Estimates for ideal, clean interfaces

the HfO₂(−111) (baddeleyite type)–Ti(0001) interface was studied in estimated r2SCAN+rVV10 (remark: this method failed a lab check: a work of adhesion's change between two substrates), where its work of separation W_sep equals 2.55 J/m2.

Within estimated r2SCAN+rVV10, ferroelectric orthorhombic ZrO₂(100) with a MgTi₂O₅(110) overlayer is found to have a work of separation W_sep of 1.6 J/m2.

Within estimated r2SCAN+rVV10, Sr₃P₂O₈(0001) with a Rh(100) overlayer (remark: this method failed a lab check: work of separation) is found to have a work of separation W_sep of 0.75 J/m2.

P4/mcc NbTe4(100) on Pnma NiSi(001) was studied in estimated r2SCAN+rVV10, where its work of separation W_sep equals 0.95 J/m2.

TaP(103) with a NbP(101) overlayer was studied in estimated r2SCAN+rVV10, where its work of separation W_sep equals 2.49 J/m2.

NdGa₂(0001) with a Co₂Si(101) overlayer was studied in estimated r2SCAN+rVV10, where its work of separation W_sep equals 3.67 J/m2.

R-3m Bi2Te2Se(0001) on F-43m GaSb(111)B was studied in estimated r2SCAN+rVV10, where its work of separation W_sep equals 0.33 J/m2.

LuNbO₄(110) with a MgAl₂O₄(111) overlayer was studied in estimated r2SCAN+rVV10, where its work of separation W_sep equals 2.4 J/m2.

Within estimated r2SCAN+rVV10, monoclinic MoO₂(100) with a TaB(010) overlayer is found to have a work of separation W_sep of 3.4 J/m2.

TaB(010) with a PdAs₂(110) overlayer was studied in estimated r2SCAN+rVV10, where its work of separation W_sep equals 3.58 J/m2.

Within estimated r2SCAN+rVV10, Pnnm NiSb2(010) on P6/mmm SrAg5(11-21) is found to have a work of separation W_sep of 1.48 J/m2.

Within estimated r2SCAN+rVV10, MoGe₂(001) with a hexagonal Co(0001) overlayer is found to have a work of separation W_sep of 3.49 J/m2.